Properties predicted by machine learning for known or invented materials (not calculations)

When C on P's site in FeAsP (P212121) (in the growth that favours it most) is calculated with ML-r²SCAN with HSE06 band edges (remark: further charges may be stable), the defect formation energy at mid-gap is 3.02 eV.